At the ML-GGA-PBEsol level, K₉Ca₁₀Ta₃C₂O₂₆ (space group P-1, #2) shows an estimated band-gap energy of 3.45 eV.
According to ML-r2SCAN+rVV10, Nb₃SBr₃Cl₄ (space group P3m1, #156) has an estimated band-gap energy of 1.01 eV.